Learned estimates of DFT results for known or invented materials:

* amorphous Sn70Ga16Zn14 oxide: ML-r²SCAN+rVV10 (remark: a learned potential made the glass) elastic modulus 126 GPa
* Mg3Te2Se (Cc, no. 9), F on the Te site (F(Te)): ML-HSE06 (remark: further charges may be stable) (+1/0) thermodynamic transition level above the valence band edge 2.5 eV
* Nb12MoIn3 (Pmmm, no. 47), (010) surface: ML-r²SCAN surface formation energy 2.2 J m⁻²
* Ga18SnMo6 (P4_132, no. 213), (110) surface: ML-r²SCAN surface formation energy 1.2 J m⁻²